Rough figures, taken from calculations and perturbed at random

approximate HSE06 run on wurtzite AlN (P63mc), nearest-neighbor pair of substitutional S on the N sublattice and a Ca atom occupying an Al site finished: binding energy of the complex formed via Ca_Al(-1) + S_N(+1) → Ca_Al–S_N(0) = 0.38 eV
approximate HSE06 run on β-Si3N4, vacant N site as a nearest neighbour of the Si_N substitutional defect finished: binding energy associated with Si_N(+1) + v_N(0) → Si_N–v_N(+1) = 1.5 eV
approximate HSE06 run on α-Al2O3, C-on-Al substitution next to one Zn atom in place of a host Al atom (remark: C_Al–Zn_Al(-6) has rearranged away from the named sites; the host may rearrange around C_Al–Zn_Al(-6); C_Al–Zn_Al(-6) may not be converged; the host may rearrange around C_Al(-3)) finished: binding energy (positive if they attract) (C_Al(-3) + Zn_Al(-1) + 2 e⁻ → C_Al–Zn_Al(-6)) = 2.25 eV
approximate HSE06 run on fluorite CaF2, complex of a vacant F site and a missing F atom finished: binding energy, neutral complex from neutral partners = 0.1 eV
approximate HSE06 run on monoclinic HfO2 (P21/c), Zr_Hf-Zr_Hf complex finished: binding energy associated with Zr_Hf(0) + Zr_Hf(0) → Zr_Hf–Zr_Hf(0) = -0.24 eV
approximate HSE06 run on Ge-I, extra H atom between lattice sites next to one F atom in an interstitial position finished: binding energy for all-neutral constituents = 1.45 eV
approximate HSE06 run on wurtzite GaN, complex of a Cd_Ga substitution and interstitial F (remark: Cd_Ga–F_i can rearrange into a lower defect; F_i can rearrange into a lower defect) finished: binding energy of the pair in charge state -1 = 0.42 eV
approximate HSE06 run on cubic ZnSe, Cl replacing a Se atom paired with a Cl atom occupying a Se site (remark: the host may rearrange around Cl_Se–Cl_Se(0)) finished: binding energy for all-neutral constituents = 0.25 eV
approximate HSE06 run on 4H-SiC (P63mc), empty Si lattice site adjacent to a single P atom replacing Si (remark: P_Si–v_Si can rearrange into a lower defect; v_Si(-4) may not be converged; v_Si can rearrange into a lower defect) finished: complex binding energy, P_Si(+1) + v_Si(-4) → P_Si–v_Si(-3) = 2.03 eV
approximate HSE06 run on α-quartz GeO2 (P3121), complex of yttrium at a germanium site and an Y_Ge substitution (remark: Y_Ge can rearrange into a lower defect) finished: binding energy (positive if they attract) (Y_Ge(0) + Y_Ge(0) → Y_Ge–Y_Ge(0)) = 2.68 eV
approximate HSE06 run on m-ZrO2, first-neighbour pair formed by substitutional Al on the Zr site and substitutional F on the O site finished: binding energy of the pair in charge state 0 = 0.59 eV
approximate HSE06 run on InGaZnO4 (P2/m), 1NN complex of the Hf_In substitutional defect with Ga on the Zn sublattice, an ordered alloy finished: binding energy (positive if they attract) (Fermi level at the valence band's top) = -0.2 eV